Estimates, from a fitted model

Columns: ML-estimated fundamental band gap [eV]; ML-estimated melting temperature T_m [kelvins]; ML-estimated volume per atom [Å³]
Rb2AgBi0.16Lu0.84Br6, 3.12, 893, 34
Na2S2Sr (Cmc21), 3.93, 1531, 24
Sr0.5Cu0.5SnO3, 2.41, 1817, 12.5
SrB12, 0.86, 2384, 8.5
CsZn4Ga5Te12, 1.72, 1112, 31
Lu0.2Dy0.8VO4, 3.65, 2018, 13.3
Al2Cd3La6Na6S18, 3.06, 1340, 24
AgGaSeS, 2.20, 1134, 23
Ag0.7Li0.3IO4, 2.30, 691, 13.9
ErZrAgS4, 1.78, 1600, 23
Cs2.76K0.24Hf2P5Se18, 1.96, 1010, 30
CdY4Sb4Se (R3m), 0.72, 1860, 29
Zn0.75Co0.25O, 3.12, 1875, 11.4
Zn0.99Cu0.01O, 3.25, 2141, 12.0
RbLiMoH2O5, 4.34, 747, 14.1
LiSrPr0.5B4.5O9, 5.82, 1294, 10.9